* orthorhombic KP (potassium monophosphide) in P2₁2₁2₁, No. 19: ML-r2SCAN+rVV10 and r2SCAN largest piezoelectric shear constant d 14.0 pC/N
* SrAg2SnSe3S in P1: ML-r2SCAN+rVV10 and r2SCAN largest piezoelectric shear constant d 18.2 pC/N